Estimates, from a fitted model

For each compound: ML-estimated elastic modulus [GPa]; ML-estimated average atomic volume [Å³]; ML-estimated bulk modulus B [GPa]; ML-estimated formation enthalpy [eV/atom]; ML-estimated Debye temperature [kelvin]
Pt2Sc is 227, 16.64, 200, -1.0, 294
Cd3Ti4CaO12 is 221, 11.28, 189, -2.8, 536
Hf0.1Lu0.9B2 is 381, 11.20, 193, -0.9, 597
LaS0.75Te0.25 is 90, 26.8, 81, -2.3, 248
R32 CaY2Sb2O7 is 86, 15.81, 73, -2.8, 331
C7Sb3V4Zr6 is 243, 14.37, 165, -0.77, 455
Zr0.86Ti1.14O4 is 227, 11.10, 169, -3.5, 611
Ta0.96V0.04Si is 295, 15.14, 214, -0.51, 406
Hf0.1Zr0.9B2 is 514, 10.21, 239, -1.1, 880
Fe6Ti7 is 241, 13.40, 178, -0.22, 520
CoTa2SiO8 is 215, 11.35, 171, -2.8, 488
SnAlPr2 is 80, 28.4, 57, -0.71, 238
MoZrHfC3 is 430, 11.83, 255, -0.78, 616
Sr0.42Ni4Sb10.94Sn1.06 is 109, 22.8, 83, -0.23, 256
Gd1.79Ce0.21Pt7 is 194, 17.38, 195, -0.8, 245
Mn3Sb2 is 64, 19.58, 43.3, -0.16, 226
IrCe is 77, 22.0, 109, -0.8, 155
Rb4CS3 is 16.3, 32.1, 16.0, -1.0, 150
BaFe2As1.63P0.37 is 110, 19.93, 72, -0.67, 315
NiCoW is 306, 12.27, 265, -0.04, 421
NiSbPd is 120, 15.63, 141, -0.38, 262
Mo2NiC is 325, 11.73, 289, -0.12, 472
BeAs is 159, 14.75, 87, -0.25, 481
CuCaN is 121, 15.58, 89, -0.63, 409